Output of a DFT surrogate for materials that may not exist (not simulated directly)

Crystal & Symmetry & Functional & Effective mass (holes) [m₀] \\
\hline
GeHg2O4 & Fddd & ML-r2SCAN+rVV10 & 2.21 \\
BaF7V2 & P2_1/c & ML-r2SCAN+U & 17.4 \\